A fitted model's guesses.

crystal & method & remark & electron barrier [eV] \\
\hline
body-centered cubic niobium(100) on a cubic SiGe(110) substrate & ML-r2SCAN+rVV10 with HSE06 band edges & this method failed a lab check & 0.79 \\